Rough figures, taken from calculations and perturbed at random

{"compound": "ZnSe", "system": "S(i) in charge state 0, zinc-blende", "method": "approximate r2SCAN", "migration enthalpy (in all three dimensions) [eV]": 0.66}
{"compound": "3C-SiC", "system": "interstitial Ta atom [+4], unpaired electrons: 1", "method": "approximate r2SCAN", "migration energy (in all three dimensions) [eV]": 1.8}
{"compound": "Sc2O3", "system": "Al_Sc + V_Sc complex in the -3 charge state, bixbyite", "method": "approximate r2SCAN", "migration barrier (in all three dimensions) [eV]": 2.14}
{"compound": "Au", "system": "Zn substituting Au and migrating via a Au vacancy, fcc", "method": "approximate r2SCAN", "activation energy for migration (in all three dimensions) [eV]": 0.19}
{"compound": "CdTe", "space_group": "F-43m", "system": "Zn on the Cd site paired with a Cd vacancy carrying total charge -2, zinc-blende", "method": "approximate r2SCAN", "migration enthalpy (in all three dimensions) [eV]": 1.01}
{"compound": "cubic BN", "system": "interstitial Ru atom in charge state +1, unpaired electrons: 1", "method": "approximate HSE06", "rate-limiting migration barrier (in all three dimensions) [eV]": 2.52}
{"compound": "TiO2", "space_group": "I41/amd", "system": "migration of interstitial B, anatase, charge +3", "method": "approximate r2SCAN", "rate-limiting migration barrier (in all three dimensions) [eV]": 1.01}
{"compound": "Si3N4", "space_group": "P63/m", "system": "mobile interstitial Pd in the 0 charge state, β-phase", "method": "approximate HSE06", "migration energy (along [0 0 1]) [eV]": 0.11}
{"compound": "LiTaO3", "space_group": "R3c", "system": "Na migration by the interstitial mechanism, rhombohedral, charge +1", "method": "approximate HSE06", "migration energy (in all three dimensions) [eV]": 2.64}
{"compound": "InP", "space_group": "F-43m", "system": "Mg atom at an interstitial site carrying total charge +2, zinc-blende", "method": "approximate r2SCAN", "energy barrier for diffusion (excluding formation) (in all three dimensions) [eV]": 0.65}